Estimated by a model fitted to DFT

Formula, Space group, Case, Method, Remark, Result
monoclinic HfO2, P2_1/c, complex of a N interstitial and a vanadium interstitial, ML-estimated HSE06, -, binding energy (> 0 is attractive) for EF at midgap 1.53 eV
wurtzite AlN, P6_3mc, complex of a Ca-on-Al substitution and a Na-on-Al substitution, estimated HSE06, shallow levels aren't counted, trap level Et − Ev (2−/3−) 2.51 eV
diamond cubic Si, Fd-3m, vacancy of Si next to interstitial C, ML-estimated HSE06, -, binding energy (> 0 is attractive) for v_Si′ + C_i× -> (v_Si–C_i)′ 3 eV
alpha-quartz SiO2, P3221, Mg on Si's site next to Se on O's site, ML-HSE06, shallow levels aren't counted, trap level Et − Ev (+/0) 2.58 eV
fluorite-type CaF2, -, "interstitial Sb diffusion, charge state +1", estimated r2SCAN, -, migration barrier 1.08 eV
tetragonal ZrSiO4, I4_1/amd, complex of a La-on-Zr substitution and a Ta-on-Si substitution, estimated HSE06, -, binding energy (> 0 is attractive) for La_Zr′ + Ta_Si• -> (La_Zr–Ta_Si)× 0.43 eV
YF3, Pnma, "Sb migration by the interstitial mechanism, orthorhombic, charge -1", ML-HSE06, -, migration barrier 0.62 eV
monoclinic InGaZnO4, P2/m, "complex of a Nb-on-In substitution and a Te-on-O substitution, atomically ordered alloy", ML-estimated HSE06, -, binding energy (> 0 is attractive) for neutral defects 0.14 eV
wurtzite ZnO, -, "interstitial Fe diffusion, charge state +3", surrogate r2SCAN, -, migration barrier 0.82 eV
sinoite (Si2N2O), -, complex of an Al-on-Si substitution and a Sc-on-Si substitution, surrogate HSE06, shallow levels aren't counted, trap level Et − Ev (−/2−) 2.08 eV
4H-SiC, -, complex of a Sc-on-C substitution and a C vacancy defect, ML-estimated HSE06, shallow levels aren't counted, trap level Et − Ev (−/2−) 2.92 eV
CuAu-I ordered InGaAs2, P-4m2, "complex of a Ta-on-In substitution and an In vacancy defect, atomically ordered alloy", ML-estimated HSE06, shallow levels aren't counted, trap level Et − Ev (+/0) 0.11 eV
zincblende GaAs, -, complex of a Mn-on-Ga substitution and a Se-on-As substitution, ML-predicted HSE06, -, binding energy (> 0 is attractive) for Mn_Ga′ + Se_As• -> (Mn_Ga–Se_As)× 0.63 eV
bixbyite In2O3, Ia-3, N on O's site next to interstitial C, ML-estimated HSE06, shallow levels aren't counted, trap level Et − Ev (3+/+) 2.2 eV
HfZrO4, Pc, "Li on Hf's site next to Se on O's site, an ordered alloy", ML-HSE06, -, binding energy (> 0 is attractive) for Li_Hf′′′ + Se_O•• -> (Li_Hf–Se_O)′ 2.74 eV
monoclinic ZrO2, P21/c, Ge on Zr's site next to W on Zr's site, ML-HSE06, shallow levels aren't counted, trap level Et − Ev (2−/3−) 5.12 eV
ZB InP, -, complex of a Mo-on-In substitution and a H interstitial, ML-estimated HSE06, -, binding energy (> 0 is attractive) for Mo_In× + H_i• -> (Mo_In–H_i)• 0.69 eV
A-type La2O3, -, complex of a B-on-La substitution and a Sr-on-La substitution, ML-estimated HSE06, -, binding energy (> 0 is attractive) for B_La• + Sr_La× -> (B_La–Sr_La)• 0.74 eV
β-Ga2O3, -, complex of a Hf-on-Ga substitution and a F interstitial, ML-HSE06, shallow levels aren't counted, trap level Et − Ev (+/0) 0.8 eV
diamond (C), -, complex of interstitial C and a vanadium interstitial, estimated HSE06, -, binding energy (> 0 is attractive) for C_i× + vanadium_i• -> (C_i–vanadium_i)• 4.74 eV
wurtzite GaN, -, complex of an As-on-N substitution and an Y-on-Ga substitution, ML-HSE06, -, binding energy (> 0 is attractive) for EF at the VBM 0.01 eV
corundum Al2O3, -, "interstitial Sb diffusion, charge state +1", ML-estimated HSE06, -, migration barrier 2.05 eV
rhombohedral perovskite LaAlO3, -, complex of a B-on-La substitution and a Cr interstitial, surrogate HSE06, -, binding energy (> 0 is attractive) for EF at the CBM 2.42 eV
beta-Si3N4, P6_3/m, complex of a Hf-on-Si substitution and a Sr-on-Si substitution, surrogate HSE06, -, binding energy (> 0 is attractive) for Hf_Si× + Sr_Si• -> (Hf_Si–Sr_Si)• 0.51 eV